Machine-learning estimates, not calculations

Crystal, Method, Remark, Ideal work of separation (W_sep) [J/m2]
SrPd5(10-10) [P6/mmm] deposited on platinum(100) [Fm-3m], ML-r2SCAN+rVV10, -, 3.37
AuSn4(001) [Ccce] deposited on Cu3Al(100) [Pmmn], ML-r2SCAN+rVV10, -, 1.68
P-4m2 Si3Ge(110) [diamond structure (100)] on Fm-3m KF(100), ML-r2SCAN+rVV10, -, 0.43
sodium oxide (110) [Fm-3m] deposited on Bi2GeTe4(0001) [R-3m], ML-r2SCAN+rVV10, -, 0.39
dititanium oxide (10-10) [P-3m1] deposited on molybdenum(110) [Im-3m], ML-r2SCAN+rVV10, -, 5.08
manganese antimonide (10-11) [P6_3/mmc] deposited on chromium monoboride (010) [Cmcm], ML-r2SCAN+rVV10, -, 3.4
trinickel phosphide (100) [I-4] deposited on strontium disulfide (001) [I4/mcm], ML-r2SCAN+rVV10, this method failed a lab check: work of separation, 2.48
bismuth telluride (0001) [R-3m] deposited on manganese selenide (100) [Fm-3m], ML-r2SCAN+rVV10, -, 0.39
PtTe(0001) [R-3m] deposited on potassium tetrachloropalladate(II) (201) [P4/mmm], ML-r2SCAN+rVV10, this method failed a lab check: work of separation, 0.22
P-3m1 CaCd2P2(10-11) on P-3m1 CaMg2As2(10-11), ML-r2SCAN+rVV10, -, 1.44
P63/mmc Mg(0001) on P6/mmm LaGa2(10-11), ML-r2SCAN+rVV10, -, 1.47
platinum(111) [Fm-3m] deposited on YPd3(110) [Pm-3m], ML-r2SCAN+rVV10, -, 3.45
RbNdSe2(10-14) [R-3m] deposited on silver gallium sulfide (110) [I-42d], ML-r2SCAN+rVV10, -, 0.51
indium monotelluride (111) [Fm-3m] deposited on NaTmS2(10-14) [R-3m], ML-r2SCAN+rVV10, this method failed a lab check: work of separation, 0.64
iron(100) [Im-3m] deposited on chrome carbide (001) [Pnma], ML-r2SCAN+rVV10, -, 5.61
P-6m2 NbN(10-10) on Fm-3m CoSi2(111), ML-r2SCAN+rVV10, -, 1.94